Crystal	Symmetry	System	Functional	Remark	Result
Ni₉Sn	P4/m, #83	(100) surface plane	ML-r2SCAN	-	work function 4.48 eV
a-Hf₅₇Ni₉C₁₉H₁₅ (at.%, density 2.217 g/cm³)	-	-	ML-r2SCAN+rVV10	a learned potential made the glass	Young's modulus 136 GPa
titanium (Ti)	P6₃/mmc, #194	dilute Sr solute	ML-r2SCAN	-	heat of solution from its element 3.34 eV
Si₂Ge₃Te₂Pt₉S₁₅	P2₁2₁2₁, #19	-	ML-r2SCAN	-	bulk modulus 72 GPa